| Crystal | Symmetry | System | Method | Remark | Result |
|---|---|---|---|---|---|
| gallium orthovanadate (GaVO4) | I-4 | - | ML-r2SCAN meta-GGA | - | average LTC at room temperature excluding isotope scattering, from r2SCAN Boltzmann transport calculations 2.6 W/(m·K) |
| Cu2SiO3 | Pmmn | - | ML-r²SCAN+U+rVV10 | - | mh* 3.2 m₀ |
| amorphous SiO2/HfO2 with an oxide layer of 75% U and 25% Pr | - | - | ML-r2SCAN meta-GGA | a learned potential made the glass; this method failed a lab check; the HfO2 is largely crystalline | ΔVth -0.25 V |
| amorphous Si55Ti45 oxide | - | - | ML-r2SCAN meta-GGA | a learned potential made the glass | per-atom formation energy -2.9 eV atom⁻¹ |
| double-layer MgAc2Te4 | - | - | ML-r²SCAN+rVV10 | this method failed a lab check | reversible work of separation per unit interface area 0.29 J/m² |
| Na3Y5Au2F24 | Pnnm | (011) surface plane, from the bulk band edges | ML-r2SCAN meta-GGA | - | IP 8.7 eV |
| SnMo2O8 | P-31c | (10-11) surface plane | ML-RPBE | - | RPBE-calculated hydrogen adsorption energy ΔE_H* 0.0 eV |
| double-layer TaSe2 | - | - | ML-r²SCAN+rVV10 | this method failed a lab check | reversible work of separation per unit interface area 0.36 J/m² |
| K3Na2Ag2Cl7 | P212121 | - | ML-r²SCAN+rVV10 | - | mh* 5 m₀ |
| InAs1−xPx (x = 0.6875)–Hg0.3125Mg0.6875S0.5Se0.5 heterointerface on Ge(001) | - | - | ML-HSE06 + spin-orbit coupling | this method failed a lab check | conduction band offset ΔEc (positive if lower in InAs0.3125P0.6875) 0.0 eV |
| amorphous Ni–Fe–B–Te (62 at.% Ni, 19 at.% Fe, 4 at.% B and 15 at.% Te) | - | - | ML-r2SCAN meta-GGA | a learned potential made the glass | mass density 8.3 g cm⁻³ |
| Ba2Ho4HfB8O22 | P21/m | - | ML-r2SCAN meta-GGA | 4f levels left out | predicted band gap 5.5 eV |
| LiGeTe2 | P-1 | - | ML-r2SCAN meta-GGA | - | ε∞ (r2SCAN) 9 |
| amorphous Ta0.46Ba0.37Hf0.17Ox | - | - | ML-r²SCAN+rVV10 | a learned potential made the glass | Young's modulus 65 GPa |
| Pd7Al13 | Cm | - | ML-r2SCAN meta-GGA | - | shear modulus 64 GPa |
| CsKLiBr3 | P21/m | - | ML-r²SCAN+rVV10 | - | electron effective mass m* 0.4 m₀ |